Estimates, from a fitted model

# ML-estimated band gap [electron-volts]
TiTl₀.₉₇Na₀.₀₃S₂ 1.00
Ni₂Se₃O₈ 4.09
SnO(IO3)2 4.11
Rb2ZrF2(SeO3)2 (Cmce) 4.77
ZnLaCsS₃ 3.54
CdAl₀.₄₈In₁.₅₂Se₄ 2.03
Li₆MgSe₄O₁₆ 5.22
Cu₀.₂Au₀.₈In₅Te₈ 0.67